Machine-learning estimates, not calculations

At the ML-predicted r²SCAN+rVV10 level, Ba2CaWO6(110) with a cubic CdS(110) overlayer shows a work of separation of 0.9 J/m².
At the ML-predicted r²SCAN+rVV10 level, P21/c La2SiO5(100) on Fm-3m Cs2PbCl6(100) shows a work of separation of 0.36 J/m².
According to ML-predicted r²SCAN+rVV10, Al2TiO5(010) with a Mg2SiO4(010) overlayer has a work of separation of 1.06 J/m².
At the ML-predicted r²SCAN+rVV10 level, Y(0001) on YB2(10−11) (aluminium diboride structure) (remark: this method has passed no lab check, and failed one on pairs that react) shows a work of separation of 2.57 J/m².
According to ML-predicted r²SCAN+rVV10, I41/amd YSi2(001) on I4/mcm SrS2(100) (remark: this method failed a lab check: work of separation) has a work of separation of 1.12 J/m².
According to ML-predicted r²SCAN+rVV10, MgB9N(01-15) with a TiB2(0001) overlayer (remark: this method failed a lab check: work of separation) has a work of separation of 5.2 J/m².
At the ML-predicted r²SCAN+rVV10 level, RbCl(100) with a Nb2AlC(10-10) overlayer (remark: this method failed a lab check: work of separation) shows a work of separation of 0.37 J/m².
According to ML-predicted r²SCAN+rVV10, Pd13Te3(111) with a NdHg(111) overlayer has a work of separation of 3.51 J/m².
According to ML-predicted r²SCAN+rVV10, Im-3m Ta(110) on I4/mmm Ca4Bi2O(001) (remark: this method failed a lab check: work of separation) has a work of separation of 1.43 J/m².
At the ML-predicted r²SCAN+rVV10 level, KMgH3(110) with a CdSnP2(110) overlayer shows a work of separation of 1.02 J/m².
At the ML-predicted r²SCAN+rVV10 level, Immm Nb3B4(001) on R-3m KLaTe2(10-14) (remark: this method failed a lab check: work of separation) shows a work of separation of 1.31 J/m².
According to ML-predicted r²SCAN+rVV10, Mg2Ge(110) with a LaZn(110) overlayer (remark: this method failed a lab check: work of separation) has a work of separation of 1.66 J/m².
At the ML-predicted r²SCAN+rVV10 level, LaPb3(100) with a Ti5Si4(101) overlayer shows a work of separation of 1.92 J/m².
At the ML-predicted r²SCAN+rVV10 level, Fm-3m Ca(111) on Pnma SrGd2O4(001) (remark: this method failed a lab check: work of separation) shows a work of separation of 1.33 J/m².
According to ML-predicted r²SCAN+rVV10, Gd3BiO3(100) with a RhTe(10-10) overlayer (remark: this method failed a lab check: work of separation) has a work of separation of 1.21 J/m².
According to ML-predicted r²SCAN+rVV10, cubic ZrO2(111) with a 1T'-MoTe2(001) overlayer (remark: this method failed a lab check: work of separation) has a work of separation of 0.43 J/m².